Machine-learning estimates, not calculations

When R-3m Bi2Te3(0001) on R-3 SbI3(0001) is calculated with ML-predicted r²SCAN+rVV10, the work of separation W<sub>sep</sub> is 0.3 J/m^2.